Q: What does ML-r2SCAN meta-GGA give for orthorhombic HfBe₄As₂N₂ [Pbca, orthorhombic]?
A: The isotopically pure average lattice thermal conductivity at room temperature (r2SCAN, BTE) is 9.5 W/(m K).

Q: What does ML-r2SCAN meta-GGA give for monoclinic SrYGaSi₄O₁₂ [C2/c, monoclinic]?
A: The isotopically pure average lattice thermal conductivity at room temperature (r2SCAN, BTE) is 3.4 W/(m K).

Q: What does ML-r2SCAN meta-GGA give for monoclinic Cu₃HgZn₂GaSiTe₈ [P2, monoclinic]?
A: The isotopically pure average lattice thermal conductivity at room temperature (r2SCAN, BTE) is 2.73 W/(m K).

Task: estimate the ML-r2SCAN meta-GGA result for Ca2RhF7 [P21/c] (at 300 K).
Answer: phonon thermal conductivity of the isotopically pure crystal 1.57 W/(m K)

Task: estimate the ML-r2SCAN meta-GGA result for triclinic BiMnVO₅ [P1̄, triclinic].
Answer: isotopically pure average lattice thermal conductivity at room temperature (r2SCAN, BTE) 3.03 W/(m K)

Q: What does ML-r2SCAN+rVV10 give for triclinic ZnIn₂TeSe₃ [P1, triclinic] (at 300 kelvin)?
A: The phonon thermal conductivity of the isotopically pure crystal is 4.7 W/(m K).

Q: What does ML-r2SCAN meta-GGA give for NaBa2AgB2S6 [P21/c] (temperature: 300)?
A: The isotopically pure average lattice thermal conductivity at room temperature (r2SCAN, BTE) is 0.45 W/(m K).

Q: What does ML-r2SCAN+rVV10 give for orthorhombic Sr₂OI₂ [Ibam, orthorhombic] (at 300 kelvin)?
A: The phonon thermal conductivity of the isotopically pure crystal is 1.04 W/(m K).

Task: estimate the ML-r2SCAN+U+rVV10 result for orthorhombic Ni₂W₂O₉ [Cmc2₁, orthorhombic] (at 300 kelvin).
Answer: phonon thermal conductivity of the isotopically pure crystal 3.4 W/(m K)

Q: What does ML-r2SCAN+U give for double perovskite Ca₂FeSbO₆ (at 300 kelvin)?
A: The phonon thermal conductivity of the isotopically pure crystal is 6.2 W/(m K).

Q: What does ML-r2SCAN meta-GGA give for tetragonal Sr₂LaAgHf₄O₁₂ [I4̄m2, tetragonal] (temperature: 300)?
A: The isotopically pure average lattice thermal conductivity at room temperature (r2SCAN, BTE) is 1.74 W/(m K).

Task: estimate the ML-r2SCAN meta-GGA result for orthorhombic Mg₂SiO₄ [Pnma, orthorhombic].
Answer: isotopically pure average lattice thermal conductivity at room temperature (r2SCAN, BTE) 11.2 W/(m K)